Surrogate-model predictions for known or invented materials:

formula & space group & system & theory & frequency at which the normalised accumulated lattice thermal conductivity reaches 90% [cm^-1] \\
\hline
Si₂Te₅ & C2/m & absolute temperature 300 K & ML-r2SCAN+rVV10 & 101 \\
LiMn₃O₈ & C2/m & absolute temperature 300 K & ML-r2SCAN+U & 205 \\
Zn₂TeS & P3m1 & absolute temperature 300 K & ML-r2SCAN+rVV10 & 84 \\
double perovskite Sr₂InOsO₆ & - & absolute temperature 300 K & ML-r2SCAN meta-GGA & 168 \\
SrGe₂Se₆ & R3 & absolute temperature 300 K & ML-r2SCAN+rVV10 & 89 \\
Sr₆LaHoMgB₈O₂₂ & P1 & absolute temperature 300 K & ML-r2SCAN meta-GGA & 138 \\
Er2(SeO3)3 & I41/a & at 300 K & ML-r2SCAN meta-GGA & 127 \\
AlRuF6 & P-1 & at 300 K & ML-r2SCAN+U & 234 \\
Zn₂GeO₃ & P2₁2₁2₁ & absolute temperature 300 K & ML-r2SCAN meta-GGA & 106 \\
In₄Ga₂Si₃Se₃ & P2₁/c & absolute temperature 300 K & ML-r2SCAN meta-GGA & 96 \\
SrY₂O₄ & Cmcm & absolute temperature 300 K & ML-r2SCAN meta-GGA & 204 \\
RbHgAuS₂ & Cmme & absolute temperature 300 K & ML-r2SCAN+rVV10 & 101 \\